1. tetragonal La₂Pt₂AsPO₂ (P4mm, tetragonal): ML-DFT-r2SCAN (remark: without LO-TO splitting) highest zone-center phonon 466 cm⁻¹
2. trigonal V₂Te₃Ru₂S₃ (P3m1, trigonal): ML-r2SCAN+D4 shear modulus 28 GPa